Q: What does ML-PBEsol + SOC give for Cu5Si6Ge4W10 in I-42d?
A: The resistivity ρ at 300 K is 83 micro-ohm cm.

Q: What does ML-r2SCAN meta-GGA give for RuZrB in P-62m?
A: The resistivity ρ at 300 K is 45.8 micro-ohm cm.

Q: What does ML-r2SCAN meta-GGA give for Fe2CoTb in Cmcm?
A: The resistivity ρ at 300 K is 36.6 micro-ohm cm.

Task: estimate the ML-r2SCAN meta-GGA result for GeMo4P3Pt4 in I4mm.
Answer: resistivity ρ at 300 K 46 micro-ohm cm

Q: What does ML-r2SCAN meta-GGA give for Rh3LaP2 in C2/m?
A: The resistivity ρ at 300 K is 94 micro-ohm cm.

Q: What does ML-DFT (PBEsol) give for RhIr2InAl2 in R-3m?
A: The resistivity ρ at 300 K is 5.7 micro-ohm cm.

Task: estimate the ML-r2SCAN meta-GGA result for Er4Ga12S3O9 in C2/m.
Answer: resistivity ρ at 300 K 45.7 micro-ohm cm

Task: estimate the ML-r2SCAN meta-GGA result for CuNi2ScSi2 in Cmmm.
Answer: resistivity ρ at 300 K 14.8 micro-ohm cm

Task: estimate the ML-r2SCAN meta-GGA result for PrMn3 in Pnma.
Answer: resistivity ρ at 300 K 171 micro-ohm cm

Q: What does ML-r2SCAN meta-GGA give for MnTh3Si5 in C2/c?
A: The resistivity ρ at 300 K is 104 micro-ohm cm.

Q: What does ML-PBEsol + SOC give for Rh5Pt6Mn3Mg6Y6 in I4/mmm?
A: The resistivity ρ at 300 K is 38.6 micro-ohm cm.

Task: estimate the ML-r2SCAN meta-GGA result for PdIr3Fe4 in Amm2.
Answer: resistivity ρ at 300 K 28.1 micro-ohm cm

Task: estimate the ML-r2SCAN meta-GGA result for PdTi4C6 in P-6m2.
Answer: resistivity ρ at 300 K 57 micro-ohm cm

Task: estimate the ML-r2SCAN meta-GGA result for Al6AuCuLa2 in P4mm.
Answer: resistivity ρ at 300 K 18.5 micro-ohm cm

Q: What does ML-r2SCAN meta-GGA give for Pt56IrCo15 in Cm?
A: The resistivity ρ at 300 K is 21.7 micro-ohm cm.

Q: What does ML-r2SCAN meta-GGA give for In2IrSm in Cmcm?
A: The resistivity ρ at 300 K is 35.4 micro-ohm cm.

Task: estimate the ML-r2SCAN meta-GGA result for La4Ga3AgPd4Pt4 in P-6m2.
Answer: resistivity ρ at 300 K 39.0 micro-ohm cm

Task: estimate the ML-PBEsol + SOC result for HoSb in Fm-3m.
Answer: resistivity ρ at 300 K 20.8 micro-ohm cm

Task: estimate the ML-DFT (PBEsol) result for SnPd6Zr in P4/mmm.
Answer: resistivity ρ at 300 K 17.3 micro-ohm cm

Task: estimate the ML-DFT (PBEsol) result for CoBeO3 in Pmma.
Answer: resistivity ρ at 300 K 30.1 micro-ohm cm

Task: estimate the ML-r2SCAN meta-GGA result for In2NbHf5 in Cmmm.
Answer: resistivity ρ at 300 K 72 micro-ohm cm

Q: What does ML-r2SCAN meta-GGA give for MoMnC in P21/c?
A: The resistivity ρ at 300 K is 82 micro-ohm cm.

Task: estimate the ML-r2SCAN meta-GGA result for V6C2N in P-3m1.
Answer: resistivity ρ at 300 K 36.5 micro-ohm cm

Task: estimate the ML-PBEsol + SOC result for Mg2W in Pnma.
Answer: resistivity ρ at 300 K 26.5 micro-ohm cm

Task: estimate the ML-PBEsol + SOC result for NbN in P-62m.
Answer: resistivity ρ at 300 K 13.6 micro-ohm cm

Q: What does ML-r2SCAN meta-GGA give for GaZnRhMn in Cmmm?
A: The resistivity ρ at 300 K is 20.1 micro-ohm cm.

Q: What does ML-r2SCAN meta-GGA give for SnHg2Li8 in R-3m?
A: The resistivity ρ at 300 K is 30.8 micro-ohm cm.

Task: estimate the ML-r2SCAN meta-GGA result for ScAlF2 in Fm-3m.
Answer: resistivity ρ at 300 K 46.1 micro-ohm cm

Q: What does ML-r2SCAN meta-GGA give for CaGePb in P-3m1?
A: The resistivity ρ at 300 K is 76 micro-ohm cm.

Task: estimate the ML-r2SCAN meta-GGA result for C14 Mg2Ca.
Answer: resistivity ρ at 300 K 12.2 micro-ohm cm

Task: estimate the ML-r2SCAN meta-GGA result for ScCa3O in C2/c.
Answer: resistivity ρ at 300 K 36.3 micro-ohm cm

Q: What does ML-PBEsol + SOC give for Ge3Te6Pt5 in P-62m?
A: The resistivity ρ at 300 K is 48 micro-ohm cm.